Compound  Functional  Valence band discontinuity ΔE_v (positive if higher in the film) [eV]
KYS2(0001) [R-3m]/Cu2SiS3(010) [Cc] heterostructure  ML-r2SCAN+rVV10 with HSE06 band edges  1.56
LiBr(100) [Fm-3m]/Bi2GeTe4(0001) [R-3m] heterostructure  ML-r2SCAN+rVV10 with HSE06 band edges  -1.97